Machine-learning estimates for real and hypothetical materials (not simulated directly)

crystal & symmetry & system & functional & remark & result \\
\hline
SiTiON glass (31.2 at.% Si, 2.7 at.% Ti, 62.8 at.% O and 3.3 at.% N) & - & - & an ML model of a learned potential & - & mass density ρ$_m$ 2.3 g/cm^3 \\
Rb$_2$CrSe$_3$ & C2/c, monoclinic & Rb$_\text{i}$ diffusion, ion charge: 2, path: the easiest & ML-r2SCAN+rVV10 on a learned potential's paths & - & diffusion energy barrier 0.2 eV \\
Pm-3m NiAl(111) on P63/mmc InSe(0001) & - & - & ML-r2SCAN+rVV10 with HSE06 band edges & this method failed a lab check & φ$_{Bn}$ 0.1 eV \\
Y$_4$PdPN$_2$ & P2/m, monoclinic & - & ML-r2SCAN meta-GGA & - & formation energy from the elements -1.5 eV/atom \\
Ga$_2$Rh$_4$O$_9$ & P$\bar{3}$c1, trigonal & temperature: 300 & ML-r2SCAN meta-GGA & - & mean κ$_{lat}$ at 300 K with no phonon–isotope scattering (r2SCAN phonon BTE) 23 W m⁻¹ K⁻¹ \\
c-BN(001) contacted by Re & - & - & ML-r2SCAN meta-GGA & - & interfacial energy 4.6 J m-2 \\
Ag2HfSiO5 & P4/nmm & - & ML-r2SCAN meta-GGA & - & r2SCAN electronic dielectric constant 4.1 \\
La$_{0.5}$Bi$_{0.5}$Al$_{0.75}$Sc$_{0.25}$O$_3$/KNbO$_3$ heterostructure (substrate: NdScO$_3$(001)) & - & - & an ML model of a dielectric-dependent hybrid + SOC & this method failed a lab check & E$_c$(second layer) - E$_c$(first layer) -1.5 eV \\
amorphous Si51B33P16 & - & - & ML-r2SCAN meta-GGA & a learned potential made the glass; the modulus is about 15% above a fully relaxed glass's & Young's modulus E 110 GPa \\
Al$_{31.9}$Si$_{10.6}$O$_{34.5}$N$_{23}$ glass & - & - & an ML model of a learned potential & - & mass density ρ$_m$ 2.9 g/cm^3 \\
CsSr$_2$YTe$_4$ & Cmmm, orthorhombic & - & ML-r2SCANh & - & formation energy from the elements -1.9 eV/atom \\
Ba$_4$IrB$_3$ & Pm, monoclinic & - & ML-r2SCAN meta-GGA & - & formation energy from the elements -0.2 eV/atom \\
1L-MoSe$_2$ covered by Si$_x$Zr$_{1-x}$O$_2$ (x = 0.6) & - & - & ML-r2SCAN with hybrid band edges & a learned potential made the glass; this method failed a lab check & electron injection barrier 1.9 eV \\
Ca$_7$Ti$_3$HIO$_{10}$ & P6$_3$mc, hexagonal & - & ML-r2SCAN meta-GGA & - & predicted band gap 0.6 eV \\
Co & P6$_3$/mmc, hexagonal & dilute Rh impurity & ML-r2SCAN meta-GGA & - & impurity solution energy relative to its pure element 0.2 eV \\
ZnAg$_2$Ga$_6$ & P2/m, monoclinic & - & ML-r2SCAN meta-GGA & - & Drude plasma energy ħΩ_p 7.3 eV \\
TlIn3Te5 & R32 & (12-32) surface & ML-r2SCAN meta-GGA & - & valence band maximum below the vacuum level 5.4 eV \\
SrCd$_2$P$_4$ & I4/mmm, tetragonal & - & ML-r2SCAN meta-GGA & - & Drude plasma energy ħΩ_p 2.6 eV \\
Sc$_7$AlIn$_{24}$Se$_{32}$S$_{16}$ & P$\bar{1}$, triclinic & - & ML-HSE06 hybrid DFT & - & predicted band gap 1.9 eV \\
Si(111) contacted by ScGa & - & - & ML-r2SCAN with HSE06 band edges & this method failed a lab check & φ$_{Bn}$ 0.3 eV \\
Re1 S8 Ta1 W2 & Cm & rhenium vacancy ($\mathrm{V_{Re}}$) & ML-HSE06 hybrid DFT & further charges may be stable & (-/0) CTL above the VBM 0.4 eV \\
GeSe glass (atomic ratio Ge:Se = 29:71) & - & - & ML-r2SCAN meta-GGA & a learned potential made the glass & DC dielectric constant 8 \\
HfAl$_5$InBi$_2$O$_{15}$ & P$\bar{1}$, triclinic & - & ML-r2SCAN+rVV10 & without LO-TO splitting & highest Γ-point phonon frequency 784 cm^-1 \\
amorphous SiO$_2$/HfO$_2$ gate stack with 75% Cs–25% V oxide dipole layer & - & - & ML-r2SCAN meta-GGA & a learned potential made the glass; this method failed a lab check; the HfO2 is largely crystalline & threshold-voltage change (ΔV$_{TH}$) -1.72 V \\